Calculated results with some random noise added

Formula & Case & Functional & Remark & Result \\
\hline
α-Al2O3 & complex of C on the Al site and a H interstitial & approximate HSE06 & C_Al–H_i(-2) has rearranged away from the named sites & thermodynamic 0/-2 level above the valence band 5.3 eV \\
wurtzite AlN & Fe on Al's site & approximate HSE06 & - & thermodynamic charge transition level (0/-1) from the valence band 3.49 eV \\
wurtzite GaN & Cd on Ga's site & approximate HSE06 & - & transition level for 0/-1 relative to the VBM 0.53 eV \\
monoclinic HfO2 & In on Hf's site next to a vacancy of O & approximate HSE06 & - & thermodynamic -1/-2 level above the valence band 5.87 eV \\
Hf0.5Zr0.5O2 in hafnia's polar orthorhombic form, with Hf and Zr in alternate (001) planes & substitutional Si on the Hf sublattice beside Sc substituting for Hf & approximate HSE06 & - & (0/-1) level measured from the valence band maximum 1 eV \\